At the ML-r2SCAN+rVV10 level, Na5H15I3Br2N5 (Cm) shows a valence-band hole effective mass of 4 m₀.

At the ML-r2SCAN+rVV10 level, K3BiAs2S8 (P212121, No. 19) shows a valence-band hole effective mass of 2.5 m₀.

At the ML-DFT (r2SCAN) level, NaCaBrF2 (P4mm, No. 99) shows a valence-band hole effective mass of 3.0 m₀.

According to ML-r2SCAN+rVV10, C20H14ClNO3 (P-1, No. 2) has a valence-band hole effective mass of 9 m₀.

According to ML-DFT (r2SCAN), Na2Ga3Sb5F30 (Cm, No. 8) has a valence-band hole effective mass of 10 m₀.

According to ML-r2SCAN+rVV10, Rb2ZrAs2Se6 (P-3, No. 147) has a valence-band hole effective mass of 1.4 m₀.

According to ML-HSE06 with spin-orbit coupling where it matters, averaged at 300 K, over all directions, KRa3H7 (Pmm2, No. 25) has a direction-averaged hole mass from HSE06 of 1.0 m₀.

At the ML-r2SCAN+rVV10, averaged at 300 K level, Er(NO3)3 (P21/c, No. 14) shows a ⟨mh*⟩ of 13 m₀.